Estimated by a model fitted to DFT

cubic Yb(100) on a cubic MgAl2O4(100) substrate by estimated r²SCAN+rVV10 (remark: this method failed a lab check: work of separation) -> work per unit area to separate the interface into two free surfaces 2 J m-2
face-centered cubic Rh(100) on a cubic SiGe(110) substrate by estimated r²SCAN+rVV10 (remark: this method failed a lab check: work of separation) -> work per unit area to separate the interface into two free surfaces 4.9 J m-2
M-GdNbO4(010) on a cubic Xe(111) substrate by estimated r²SCAN+rVV10 -> work per unit area to separate the interface into two free surfaces 0.2 J m-2
hexagonal ZnO(0001)A on an orthorhombic InGaN2(010) [wurtzite (10-10)] substrate by estimated r²SCAN+rVV10 -> work per unit area to separate the interface into two free surfaces 2.5 J m-2